Estimates for ideal, clean interfaces

[ML-predicted r2SCAN+rVV10] MnTiO3(0001) grown on GaSe(0001) [P6_3/mmc]: work of separation = 0.38 J/m2
[ML-predicted r2SCAN+rVV10] TbMg(110) grown on MgB2(10-11): work of separation = 2.24 J/m2
[ML-predicted r2SCAN+rVV10] Ti2N(111) (anti-rutile type)–Rh(111) interface (remark: this method has passed no lab check, and failed one on pairs that react): work of separation = 4.47 J/m2
[ML-predicted r2SCAN+rVV10] perovskite CaSnO3(010) grown on Sr2Sn(001): work of separation = 1.78 J/m2
[ML-predicted r2SCAN+rVV10] Hf2Si(001) grown on CdO(100) (remark: this method failed a lab check: work of separation): work of separation = 4.29 J/m2
[ML-predicted r2SCAN+rVV10] B-terminated Mo2B(001) (CuAl2 type)–Ba(110) interface (remark: this method has passed no lab check, and failed one on pairs that react): work of separation = 2.2 J/m2
[ML-predicted r2SCAN+rVV10] TiTe2(0001) grown on Ca2Si(100) (remark: this method failed a lab check: work of separation): work of separation = 0.95 J/m2
[ML-predicted r2SCAN+rVV10] PdTe(10-10) grown on Ge(100) (remark: this method failed a lab check: work of separation): work of separation = 1.17 J/m2
[ML-predicted r2SCAN+rVV10] Mo2GaC(0001) grown on Cu(110): work of separation = 4.12 J/m2
[ML-predicted r2SCAN+rVV10] Ti(10-10) grown on Zr(0001): work of separation = 3.91 J/m2
[ML-predicted r2SCAN+rVV10] In(101) on SiC(110) (zinc blende structure) (remark: this method failed its lab check): work of separation = 1.93 J/m2
[ML-predicted r2SCAN+rVV10] In(101) grown on V8N(100): work of separation = 3.01 J/m2
[ML-predicted r2SCAN+rVV10] Y3Ge5(010) grown on Bi2Ir2O7(100): work of separation = 2.59 J/m2
[ML-predicted r2SCAN+rVV10] Cu2CdSiS4(010) grown on Ag3PS4(010): work of separation = 0.71 J/m2
[ML-predicted r2SCAN+rVV10] Fd-3m Bi2Ir2O7(111) on Fm-3m PbSe(111) (remark: this method failed a lab check: work of separation): work of separation = 0.75 J/m2
[ML-predicted r2SCAN+rVV10] LuPd(110) grown on Ru(0001): work of separation = 3.88 J/m2
[ML-predicted r2SCAN+rVV10] MgSiN2(010) grown on Rb2O(111): work of separation = 0.47 J/m2
[ML-predicted r2SCAN+rVV10] Ti3Al(10-10) grown on TaS2(0001): work of separation = 3.09 J/m2
[ML-predicted r2SCAN+rVV10] Fm-3m Pt(110) on R-3c LaCuO3(01-12): work of separation = 3.01 J/m2
[ML-predicted r2SCAN+rVV10] NdMg2(110) grown on Ag3PO4(110) (remark: this method failed a lab check: work of separation): work of separation = 3.34 J/m2
[ML-predicted r2SCAN+rVV10] trigonal La2O3(0001) grown on SnTe(111): work of separation = 0.33 J/m2
[ML-predicted r2SCAN+rVV10] Mo5Si3(110) grown on TaO2(100): work of separation = 2.07 J/m2
[ML-predicted r2SCAN+rVV10] P-6m2 WC(11-20) on P4/mmm NbRu(111): work of separation = 4.97 J/m2
[ML-predicted r2SCAN+rVV10] Al(001) on BaO-ended BaTiO3(001) (cubic perovskite structure) (remark: this method failed a lab check: a work of adhesion's change between two substrates): work of separation = 0.6 J/m2
[ML-predicted r2SCAN+rVV10] ScPt3(100) grown on IrO2(110): work of separation = 3.56 J/m2
[ML-predicted r2SCAN+rVV10] ZrTe3(001) grown on YIr2(100): work of separation = 1.77 J/m2
[ML-predicted r2SCAN+rVV10] CrB4(100) grown on FeAs2(001) (remark: this method failed a lab check: work of separation): work of separation = 4.29 J/m2
[ML-predicted r2SCAN+rVV10] Ti2AlN(10-10) grown on NbC(100): work of separation = 1.72 J/m2
[ML-predicted r2SCAN+rVV10] Sr(0001) grown on ThCl4(100) (remark: this method failed a lab check: work of separation): work of separation = 0.59 J/m2
[ML-predicted r2SCAN+rVV10] GaF3(0001) grown on LaCuOSe(101): work of separation = 1.33 J/m2
[ML-predicted r2SCAN+rVV10] HoTe(100) grown on MgMoN2(10-12) (remark: this method failed a lab check: work of separation): work of separation = 1.5 J/m2
[ML-predicted r2SCAN+rVV10] Pmn21 Cu2CdSiSe4(110) on P-1 HfZrO4(101) [baddeleyite (-101)]: work of separation = 0.56 J/m2